Formula & Method & Remark & Estimated Tauc gap [eV] \\
\hline
amorphous Y77Zr23 oxide & ML-r2SCAN with HSE06's shift & a learned potential made the glass; this method failed a lab check & 5.27 \\